Estimates, from a fitted model

For each compound: ML-estimated formation enthalpy [eV/atom]; ML-estimated Debye temperature [K]; ML-estimated thermal conductivity k [W m⁻¹ K⁻¹]
intermetallic Mn5Pt2 = -0.35, 330, 14.1
Cs3Sb2Se6 = -0.79, 120, 0.62
As2Ga5 = -0.16, 280, 8.8
Cu3I2O2 = -0.51, 170, 1.79
rubidium carbide RbC3 = 0.12, 210, 8.1
Sr2As3 = -0.99, 260, 1.35
magnesium lead bromide Mg2PbBr6 = -1.48, 150, 0.72
intermetallic Ho2Cd = -0.30, 200, 12.1